None of the values below was calculated or measured; each is a machine-learned estimate of what the named method would yield. Some random noise has been added.

Based on ML-predicted HSE06, the total binding energy for the As3MgV cluster in silicon (remark: all defects neutral) is estimated at about 7.49 eV.
Within ML-predicted HSE06, the incremental interstitial binding energy for one Zn atom in an interstitial position held at a vacancy whose nearest neighbours include one S in Ge (remark: all defects neutral) comes to 4.1 eV.
Property: pairing energy (isolated neutral defects minus neutral pair, positive if bound); system: one As atom in place of a host Si atom paired with O at an interstitial site at nearest-neighbour distance in SiGe, ordered as zinc blende (the real alloy is random); ML-predicted HSE06 value: about 0.61 eV.
With ML-predicted HSE06, the binding energy (cost of moving the two defects far apart, all species neutral) for the As-on-Ge substitution and substitutional Li on the Ge site in adjacent positions in the Ge lattice is about 2.0 eV.
With the ML-predicted HSE06 functional, the sequential binding energy (energy with which the preformed neutral cluster holds one further neutral interstitial) for the complex formed when the Zr_i defect joins a complex of one vacancy and four In on adjoining lattice sites in Si (Fd-3m) works out to about 1.1 eV.
Using ML-predicted HSE06, we find that the defect-defect binding energy for a single Br atom replacing Si next to substitutional Au on the Si site in SiGe, ordered as zinc blende (the real alloy is random) (remark: all defects neutral) is about 1.3 eV.
Within the ML-predicted HSE06 approximation, the binding energy (separated minus paired, all defects neutral) for Ge (Fd-3m) containing a substitutional Sb atom and interstitial Ag as nearest neighbours takes the value 0.20 eV.
Using ML-predicted HSE06, we find that the pairwise binding energy for the V_Ge defect and substitutional Nb on the Si site on neighbouring sites in SiGe, ordered as zinc blende (the real alloy is random) (remark: all defects neutral) is 2.7 eV.
This section concerns a defect pair in SiGe, ordered as zinc blende (the real alloy is random) with an extra Zn atom between lattice sites next to an extra O atom between lattice sites, whose defect-pair binding energy (all species neutral, positive for attraction) in ML-predicted HSE06 is 1.3 eV.
Based on ML-predicted HSE06, the association energy (energy released on pairing, with all species neutral) for Pt substituting for Si and Ag occupying one Si site side by side in SiGe (F-43m) is estimated at about 0.5 eV.
The binding energy (cost of moving the two defects far apart, all species neutral) that ML-predicted HSE06 assigns to the nearest-neighbour pair of Zn on a host lattice site and Cr substituting for Si in Si (Fd-3m) is 0.7 eV.
If you need the pairing energy (isolated neutral defects minus neutral pair, positive if bound) for substitutional P on the Ge site with the Nb_Si substitutional defect as its nearest neighbour in SiGe, ordered as zinc blende (the real alloy is random), ML-predicted HSE06 gives about 1.3 eV.
Question: For a pair of adjacent defects in Ge (Fd-3m) comprising Be at a site normally held by Ge and a single Br atom replacing Ge, what is the association energy (energy released on pairing, with all species neutral) in ML-predicted HSE06? Answer: 2.1 eV.
For the Co_i defect held at a vacancy decorated with two Be on adjacent substitutional sites in Ge (Fd-3m), the ML-predicted HSE06 capture energy (drop in energy on adding one neutral interstitial to the neutral cluster) is 2.53 eV.
Estimated association energy (energy released on pairing, with all species neutral) for substitutional Be on the Si site and a single W interstitial on neighbouring sites in SiGe, ordered as zinc blende (the real alloy is random) (ML-predicted HSE06): 1.8 eV.
Question: For the nearest-neighbour pair of Bi occupying one Ge site and a substitutional B atom in Ge, what is the pair binding energy (neutral charge states, negative if unbound) in ML-predicted HSE06? Answer: about 1.43 eV.
